Output of a DFT surrogate for real and hypothetical materials (not simulated directly).

AgMg(110) on CdF2(111) (fluorite structure) was studied in ML-r²SCAN+rVV10 (remark: this method failed a lab check), where its W_adh (upper limit 2 × metal surface energy) equals 1.14 J m-2.
Within ML-r²SCAN+rVV10, Sb(0001) on Ti-ended Ti5Si3(10−11) (Mn5Si3 structure) (remark: this method failed a lab check) is found to have a W_adh (upper limit 2 × metal surface energy) of 0.60 J m-2.